Estimated by a model fitted to DFT

Task: estimate the ML-estimated HSE06 result for silicon on the germanium site next to a beryllium interstitial in diamond-cubic Ge [Fd-3m].
Answer: pair binding energy at total charge +2 -0.03 eV

Q: What does estimated HSE06 give for substitutional P on the O site paired with substitutional Ba on the Zr site at nearest-neighbour distance in monoclinic ZrO2 [P21/c]?
A: The binding energy associated with Ba_Zr(0) + P_O(+5) → Ba_Zr–P_O(+5) is 3.67 eV.

Task: estimate the ML-predicted HSE06 result for O at a site normally held by As immediately neighbouring the O_As substitutional defect in zinc-blende GaAs.
Answer: binding energy (positive if they attract) (O_As(+1) + O_As(+1) → O_As–O_As(+2)) 0.16 eV

Task: estimate the estimated HSE06 result for O occupying one In site directly beside a single Ge atom replacing Zn in InGaZnO4 [P2/m] (an ordered alloy).
Answer: E_B (neutral) 1.71 eV

Task: estimate the ML-predicted HSE06 result for Cr on Si's site next to interstitial N in 4H-SiC.
Answer: fixed-charge binding energy (q = +2) 0.69 eV

Task: estimate the ML-HSE06 result for the first-neighbour pair formed by N on the O sublattice and Li at a site normally held by Si in α-quartz SiO2 [P3221].
Answer: binding energy (positive if they attract) (Fermi level at the valence band's top) 4.34 eV

Task: estimate the ML-predicted HSE06 result for Mg at a Ge site next to interstitial Fe in quartz-type GeO2.
Answer: binding energy (positive if they attract) (Mg_Ge(-2) + Fe_i(+1) → Mg_Ge–Fe_i(-1)) 2.34 eV

Task: estimate the ML-predicted HSE06 result for the Ca_Al-Cl_i pair in α-Al2O3.
Answer: binding energy of the +1 complex 1.03 eV

Q: What does surrogate HSE06 give for the 1NN complex of a single Li interstitial with a single In atom replacing Si in β-Si3N4?
A: The reaction energy gain for In_Si(-1) + Li_i(+1) → In_Si–Li_i(0) is 0.8 eV.

Q: What does ML-predicted HSE06 give for one Fe atom in an interstitial position and the Na_W substitutional defect on neighbouring sites in tungstenite (WS2) [P63/mmc]?
A: The binding energy (positive if they attract) (Na_W(-1) + Fe_i(+2) → Na_W–Fe_i(+1)) is 1.92 eV.

Task: estimate the ML-predicted HSE06 result for Ti on the Ga site beside Nb in place of one Ga atom in beta-Ga2O3.
Answer: binding energy for Nb_Ga(+1) + Ti_Ga(+1) → Nb_Ga–Ti_Ga(+2) -0.29 eV

Task: estimate the ML-estimated HSE06 result for a single Ge atom replacing Hf adjacent to Fe occupying one Si site in HfSiO4 [I41/amd].
Answer: binding energy (positive if they attract) (between neutral defects) 0.51 eV

Task: estimate the ML-estimated HSE06 result for the 1NN complex of interstitial O with Pd at a site normally held by Si in silicon.
Answer: binding energy with the Fermi level at mid-gap 0.57 eV

Task: estimate the ML-HSE06 result for the Mo_Al-Ni_Al pair in wurtzite AlN [P63mc].
Answer: binding energy (positive if they attract) (between neutral defects) 2.64 eV

Q: What does estimated HSE06 give for substitutional S on the Se sublattice beside a F atom occupying a Se site in bulk 2H-WSe2?
A: The binding energy for E_F pinned at mid-gap is 0.13 eV.

Task: estimate the ML-HSE06 result for Ag on Hf's site next to interstitial Fe in polar orthorhombic HfO2 [Pca21].
Answer: binding energy, neutral complex from neutral partners 6.35 eV

Q: What does ML-predicted HSE06 give for the Ca_Y-Na_i pair in bixbyite Y2O3?
A: The binding energy (positive if they attract) (between neutral defects) is 5.28 eV.

Q: What does ML-HSE06 give for substitutional aluminum on the tin sublattice next to copper in place of one tin atom in cassiterite (SnO2)?
A: The fixed-charge binding energy for Al_Sn(-1) + Cu_Sn(-1) → Al_Sn–Cu_Sn(-2) is 0.17 eV.

Task: estimate the ML-estimated HSE06 result for the 1NN complex of a single H interstitial with Mo on the Ga sublattice in wurtzite GaN [P63mc].
Answer: binding energy (positive if they attract) (Mo_Ga(+3) + H_i(+1) → Mo_Ga–H_i(+4)) -1.26 eV

Q: What does ML-predicted HSE06 give for Be at a site normally held by C and interstitial Cr side by side in diamond (C)?
A: The binding energy, neutral complex from neutral partners is 7.97 eV.

Q: What does ML-predicted HSE06 give for a complex of substitutional beryllium on the zinc sublattice and a F_O substitution in wurtzite ZnO?
A: The binding energy (positive if they attract) (Be_Zn(0) + F_O(+1) → Be_Zn–F_O(+1)) is 0.21 eV.

Task: estimate the estimated HSE06 result for a vacancy on the O site paired with a Cr interstitial in tetragonal SnO.
Answer: binding energy of the +2 complex 1 eV

Q: What does ML-estimated HSE06 give for the nearest-neighbour configuration of a single Sr atom replacing La and the Br-on-O substitution in hexagonal La2O3?
A: The binding energy for E_F pinned at the conduction band's bottom is 0.22 eV.

Q: What does estimated HSE06 give for Na on Al's site next to S on O's site in rhombohedral perovskite LaAlO3?
A: The binding energy (attraction positive) for Na_Al(0) + S_O(+4) → Na_Al–S_O(+4) is 3.68 eV.